# Machine-learning estimates for known or invented materials (not calculations)

Calculations on Cu(111)/ZnTiO3(0001) with ML-r2SCAN+rVV10 (remark: this method failed a lab check) yield an interfacial cleavage energy of 1.09 J/m^2.